Surrogate-model predictions for real and hypothetical materials:

ML-r2SCAN+rVV10 run on Zr2TaPbC2 (space group P63/mmc), (0001) surface finished: surface energy = 1.52 J/m²
ML-r2SCAN+rVV10 run on As2SeO2 (space group C2/m, monoclinic), (101)-oriented surface finished: surface energy = 0.24 J/m²
ML-r2SCAN run on YCoSi (space group P-62m, hexagonal), (11-21)-oriented surface finished: surface energy = 1.47 J/m²
ML-r2SCAN run on Ag3Bi2ICl8 (space group Cm, monoclinic), (010)-oriented surface finished: surface energy = 0.16 J/m²
ML-PBEsol run on MgLa3Be4Ge4 (space group P-3m1, trigonal), (01-14)-oriented surface finished: surface energy = 1.21 J/m²
ML-r2SCAN run on La5Zn9Bi6 (space group Pm-3m, cubic), (221)-oriented surface finished: surface energy = 0.65 J/m²
ML-r2SCAN run on AcAg5F8 (space group I-4m2, tetragonal), (100)-oriented surface finished: surface energy = 0.40 J/m²
ML-r2SCAN run on Ba3Mg10Zr6Cu2Pt3 (space group Cmcm, orthorhombic), (113)-oriented surface finished: surface energy = 0.93 J/m²
ML-r2SCAN run on Ti3Ga14Os16O34 (space group C2/m, monoclinic), (31-2)-oriented surface finished: surface energy = 1.34 J/m²
ML-r2SCAN run on Ga11SiO18 (space group Cm, monoclinic), (100)-oriented surface finished: surface energy = 0.62 J/m²
ML-r2SCAN run on ThCd (space group Pm-3m, cubic), (111)-oriented surface finished: surface energy = 1.14 J/m²
ML-r2SCAN+rVV10 run on In2BiAs (space group I-42d, tetragonal), (001)-oriented surface finished: surface energy = 0.62 J/m²
ML-r2SCAN run on Au2Bi3 (space group P63/mmc, hexagonal), (11-20)-oriented surface finished: surface energy = 0.45 J/m²
ML-r2SCAN+rVV10 run on Hf4V3Tc6Sn2 (space group P2/m, monoclinic), (100)-oriented surface finished: surface energy = 2.25 J/m²
ML-r2SCAN+U run on Fe2O3·5H2O (space group C2, monoclinic), (001)-oriented surface finished: surface energy = 0.33 J/m²
ML-r2SCAN run on NaEu2Zn (space group P4/mmm, tetragonal), (110)-oriented surface finished: surface energy = 0.49 J/m²